Surrogate-model predictions

{"compound": "MgRh₂O₄ (110)/ZnTe (110)", "method": "estimated r²SCAN+rVV10", "work of separation [J/m²]": 1.5}
{"compound": "MoGe₂ (101)/c-BN (100)", "method": "estimated r²SCAN+rVV10", "remark": "this method failed a lab check: work of separation", "work of separation [J/m²]": 2.5}
{"compound": "BaMgF₄ (010)/Sr₂NBr (10-14)", "method": "estimated r²SCAN+rVV10", "work of separation [J/m²]": 0.7}
{"compound": "Th (110)/Fe₃Al₂Si₄ (010)", "method": "estimated r²SCAN+rVV10", "work of separation [J/m²]": 3.4}